Output of a DFT surrogate for real and hypothetical materials (not calculations)

When SrSnSbMo6 in No. 163 is calculated with ML-DFT (r2SCAN), the F_vib(1000 K) is -394 meV/atom.
When Sr2PrSbO6 in No. 148 is calculated with ML-DFT (r2SCAN), the F_vib(1000 K) is -279 meV/atom.
We ran ML-r2SCAN+U on orthoferrite TbFeO3 and found that its F_vib(1000 K) is -232 meV/atom.
When Na3Ra2NbN4 in No. 15 is calculated with ML-DFT (r2SCAN), the F_vib(1000 K) is -339 meV/atom.